# Output of a DFT surrogate for known or invented materials

Crystal	Space group	Theory	F_vib(200 K) [meV/atom]
Pb2Al3CrS8	R-3m	ML-r2SCAN meta-GGA	23.6